Machine-learning estimates, not calculations

Within ML-estimated HSE06, Al on Zn's site next to C on O's site in wurtzite ZnO (space group P63mc) (remark: shallow levels aren't counted) is found to have an E(+5/+3) - E_VBM of 0.1 eV.